Values estimated by a neural network for possibly hypothetical materials.

tetragonal Gd2O2Sb (I4/mmm), (001)-oriented surface by ML-r2SCAN => WF 5.24 eV
Te2SO7 (110) (Pmn2_1) deposited on CsPbBr3 (010) (Pnma) by ML-r2SCAN+rVV10 with HSE06 band edges => barrier height for holes going from the film to the substrate -2.51 eV